Neural-network predictions for possibly hypothetical materials

When CaTmAs3Se3S5 (space group C2/m, #12) is calculated with ML-r²SCAN+rVV10 (remark: without LO-TO splitting), the highest optical phonon frequency at Γ is 373 cm⁻¹.
When a neutral O vacancy (V_O) in NiMnP2O7 (space group C2, #5) (O-rich) is calculated with ML-r²SCAN+U, the ΔEf is 4.6 eV.
We ran ML-r2SCAN on the YPb3/BP(110) metal-semiconductor junction and found that its interface energy is 1.0 J m⁻².
We ran ML-r2SCAN on (W,Zr)Ox-inserted amorphous SiO2/HfO2 (inserted cations: 50% W, 50% Zr) (remark: a learned potential made the glass; this method failed a lab check; the HfO2 is largely crystalline) and found that its Vt shift is -0.15 V.
We ran ML-HSE06 on Y2BeZrO6 (space group R3, #146) (remark: without LO-TO splitting) and found that its highest optical phonon frequency at Γ is 762 cm⁻¹.
We ran ML-r2SCAN on crystalline NbVN2 on a ZrO2 substrate, interfacial oxygen 4.5 nm⁻² (remark: a learned potential made the glass) and found that its unrelaxed Wad is 4.2 J m⁻².
We ran ML-r²SCAN+rVV10 with HSE06 band edges on rhombohedral PtCoO2(0001) on orthorhombic La2TiO5(100) (remark: this method failed a lab check) and found that its Schottky barrier to the conduction band is 2.0 eV.
We ran ML-r²SCAN+rVV10 with HSE06 band edges on vanadium at the Ni position in NiO2 (space group P-3m1, #164) (remark: further charges may be stable) and found that its E(+/0) - E_VBM is 1.6 eV.
When (Nb,Te)Ox-inserted amorphous SiO2/HfO2 (inserted cations: 50% Nb, 50% Te) is calculated with ML-r2SCAN (remark: a learned potential made the glass; this method failed a lab check; the HfO2 is largely crystalline), the Vt shift is -0.64 V.
When Ta3Zr on a HfO2 substrate, interfacial oxygen 4.5 nm⁻² is calculated with ML-r2SCAN (remark: a learned potential made the glass; this method failed a lab check), the gate electrode EWF is 3.7 eV.
We ran ML-r2SCAN on the (001) surface of CoPd5ZnS2 (space group I-4m2, #119) and found that its vacuum work function is 5.2 eV.
When a neutral Nb vacancy (V_Nb) in Nb5In3 (space group I4/mcm, #140) (Nb-rich) is calculated with ML-r2SCAN, the ΔEf is 1.6 eV.
When MoIr3 on InGaAs2(110) is calculated with ML-r²SCAN with HSE06 band edges (remark: this method failed a lab check), the Schottky barrier to the conduction band is -0.2 eV.
We ran ML-HSE06+SOC on an InP/Al0.25Ga0.75As0.0625Sb0.9375 heterostructure, strained to InP (110) (remark: this method failed a lab check) and found that its valence-band edge of InP above that of Al0.25Ga0.75As0.0625Sb0.9375 is -1.2 eV.
We ran ML-r2SCAN on In7Ti12CuB32Cl (space group R3m) and found that its predicted bandgap is 0.0 eV.
When Ba7Ca2Mn5O20 (space group Cmcm, #63) is calculated with ML-r2SCAN, the effective mass of a hole (m*h) is 14 m_0.